Surrogate-model predictions

We ran estimated r2SCAN+rVV10 on Cmc21 MoP2(111) on Pm-3m LaCd(100) and found that its W_sep is 2.7 J m-2. We ran estimated r2SCAN+rVV10 on tetragonal TaP(103) with a hexagonal Pt2Si3(0001) overlayer and found that its W_sep is 2.3 J m-2.